Within ML-r2SCAN+rVV10, monolayer ZrNCl on VTe2 is found to have a work of separation without relaxation of 0.24 J m-2.
arsenopyrite-type FeAsTe (temperature: 300) was studied in ML-r2SCAN+rVV10, where its lattice contribution to the thermal conductivity at 300 K (directional average, single isotope per element, r2SCAN + BTE) equals 21.6 W m⁻¹ K⁻¹.
YNiGe2 in Immm was studied in ML-DFT (r2SCAN), where its room-temperature resistivity equals 30.1 uOhm cm.
Mn2SbTe2 (2L) was studied in ML-r2SCAN+rVV10 (remark: this method failed a lab check), where its reversible work of separation per unit interface area equals 0.441 J m-2.
a-Si0.45La0.37Ta0.18O1.075N0.554 was studied in an ML model of a learned potential, where its mass density equals 5.40 g cm⁻³.
Within an ML model of a dielectric-dependent hybrid with spin–orbit coupling, the barium stannate/YLuO3 heterojunction (substrate: PrScO3(001)) (remark: this method failed a lab check) is found to have a hole barrier from the first layer into the second layer of -1.17 eV.
Y(0001) on ZnO(10−10) (wurtzite structure) was studied in ML-r2SCAN+rVV10 with HSE06 band edges, where its n-type barrier height equals -0.31 eV.
The (112) surface of PdSrF4 in No. 140 (from the bulk band edges) was studied in ML-DFT (r2SCAN), where its IP equals 6.52 eV.
Mn4Mg3BaO12 in No. 221 was studied in ML-r2SCAN+U, where its hole eff. mass equals 1.93 mₑ.
Within ML-hybrid DFT (HSE06), LuSeF in No. 166 is found to have a high-frequency relative permittivity of 4.84.
Within ML-r2SCAN+rVV10, amorphous 52HfO2-26SiO2-22SrO (mol%) (remark: a learned potential made the glass) is found to have an energy of formation ΔE_f of -3.48 eV/atom.
TiZrO3 in No. 2 was studied in ML-DFT (r2SCAN) (remark: without LO-TO splitting), where its ω_max(Γ) equals 638 1/cm.
Within ML-r2SCAN, quasi-harmonic to first order, SrMgF4 in Cmc21 is found to have a mean linear thermal expansion coefficient at 300 K from r2SCAN of 18.3 ppm/°C.
Within ML-r2SCAN+rVV10, the palladium (110)/1L-GeS contact is found to have a work of separation without relaxation of 3.46 J m-2.
Within ML-DFT (r2SCAN), Au10Cu2Ca in No. 69 is found to have a plasma frequency ω_p of 5.36 eV.
Within ML-r2SCAN+U, Mo4In3LaO14 in No. 2 is found to have a hole eff. mass of 2.53 mₑ.